Surrogate-model predictions

- P2_1/c La2SiO5(100) with a Fd-3m Bi2Ir2O7(110) overlayer: ML-estimated r²SCAN+rVV10 (remark: this method failed a lab check: work of separation) work of separation 1.08 J/m²